These calculated values have been blurred a little, so none is exact

m-HfO₂, (W_Hf + Sr_Hf) complex
functional: approximate HSE
complex binding energy for Sr_Hf²⁻ + W_Hf⁻ ⇌ (Sr_Hf-W_Hf)³⁻ (positive means attraction): -0.46 eV

sapphire (Al₂O₃), (Y_Al + Si_Al) complex
functional: approximate HSE
complex binding energy for Si_Al⁺ + Y_Al⁰ ⇌ (Si_Al-Y_Al)⁺ (positive means attraction): -0.05 eV

β-Ga₂O₃ [C2/m], (Zn_Ga + Sn_Ga) complex
functional: approximate HSE
complex binding energy for Sn_Ga⁺ + Zn_Ga⁺ ⇌ (Sn_Ga-Zn_Ga)²⁺ (positive means attraction): 0.13 eV

monoclinic ZrO2 [P21/c], Ge on Zr's site next to N on O's site
functional: approximate HSE
complex binding energy for n-type limit, E_F = E_c (positive means attraction): -0.12 eV